Surrogate-model predictions

4H-SiC, Se_Si-C_i pair by ML-predicted HSE06 (remark: shallow levels aren't counted) → +1/0 ionization level above the VBM 0.89 eV
HfZrO4 in Pc, Li on Zr's site next to P on Zr's site, an ordered alloy by surrogate HSE06 (remark: shallow levels aren't counted) → thermodynamic charge transition level (-4/-6) from the valence band 5.39 eV
beta-Ga2O3 in C2/m, Mo on the Ga sublattice and Fe on the Ga sublattice side by side by ML-predicted HSE06 (remark: shallow levels aren't counted) → +2/+1 ionization level above the VBM 2.14 eV
A-type La2O3, Al_La-C_O complex by ML-HSE06 (remark: shallow levels aren't counted) → 0/-1 charge-state transition energy above the VBM 3.37 eV
m-ZrO2, rhenium at a zirconium site next to a F_i interstitial by ML-estimated HSE06 (remark: shallow levels aren't counted) → (+1/0) level measured from the valence band maximum 3.03 eV
HfSiO4 in I41/amd, Sc_Hf-H_i complex by ML-estimated HSE06 (remark: shallow levels aren't counted) → thermodynamic 0/-2 level above the valence band 5.27 eV
polar orthorhombic HfO2, F_i interstitial beside P on the O site by ML-estimated HSE06 (remark: shallow levels aren't counted) → transition level for +5/+4 relative to the VBM 0.76 eV
wurtzite GaN, single Mo atom replacing Ga paired with O at a site normally held by N at nearest-neighbour distance by estimated HSE06 (remark: shallow levels aren't counted) → (+1/0) level measured from the valence band maximum 2.98 eV
wurtzite AlN, carbon substituting for nitrogen paired with an extra, interstitial chlorine atom by ML-predicted HSE06 (remark: shallow levels aren't counted) → ε(+1/0) − E_V 1.18 eV
silicon, As_Si-Mg_Si pair by ML-predicted HSE06 (remark: shallow levels aren't counted) → E(+1/0) − E_VBM 0.16 eV
α-Al2O3, Li at a site normally held by Al as a nearest neighbour of Mg occupying one Al site by estimated HSE06 (remark: shallow levels aren't counted) → ε(0/-1) above the valence band maximum 1.17 eV
fluorite CaF2, substitutional Sc on the Ca sublattice paired with Sn on the Ca site by ML-HSE06 (remark: shallow levels aren't counted) → +1/-1 level relative to the VBM 7.76 eV
α-quartz SiO2, S_O substitutional defect and the O_Si substitutional defect on neighbouring sites by ML-predicted HSE06 (remark: shallow levels aren't counted) → transition level for -1/-2 relative to the VBM 5.79 eV
Si2N2O in Cmc21, Fe at an interstitial site and C substituting for N on neighbouring sites by ML-estimated HSE06 (remark: shallow levels aren't counted) → transition level above valence band (0/-1) 4.7 eV
rutile GeO2, substitutional Ba on the Ge sublattice next to a C_i interstitial by surrogate HSE06 (remark: shallow levels aren't counted) → transition level for +3/+2 relative to the VBM 0.93 eV
bixbyite Sc2O3, nearest-neighbor pair of Ti on the Sc site and Ti replacing a Sc atom by surrogate HSE06 (remark: shallow levels aren't counted) → transition level above valence band (+2/+1) 3.75 eV
zinc-blende ZnS, Al substituting for Zn paired with an In_Zn substitution by surrogate HSE06 (remark: shallow levels aren't counted) → transition level above valence band (+1/0) 3.29 eV
rock-salt MgO, Cd on Mg's site next to interstitial Fe by estimated HSE06 (remark: shallow levels aren't counted) → +1/0 level, VBM-referenced 4.77 eV
diamond-cubic Ge, Te substituting for Ge adjacent to one K atom in an interstitial position by ML-estimated HSE06 (remark: shallow levels aren't counted) → transition level for +3/+1 relative to the VBM 0.47 eV
cubic diamond (C), In_C-Sc_C complex by ML-estimated HSE06 (remark: shallow levels aren't counted) → ε(+2/+1) − E_V 0.24 eV
rutile SnO2 in P42/mnm, Nb on the Sn sublattice adjacent to interstitial N by estimated HSE06 (remark: shallow levels aren't counted) → thermodynamic charge transition level (+1/0) from the valence band 1.71 eV
crystalline InGaZnO4, with Ga and Zn ordered in rows, 1NN complex of the Sb_Zn substitutional defect with P at a site normally held by O by estimated HSE06 (remark: shallow levels aren't counted) → (+1/0) level measured from the valence band maximum 2.56 eV
zincblende boron nitride, pair made of a vanadium interstitial defect and a substitutional Fe impurity at the B site by estimated HSE06 (remark: shallow levels aren't counted) → (2+/3+) CTL above the VBM 0.29 eV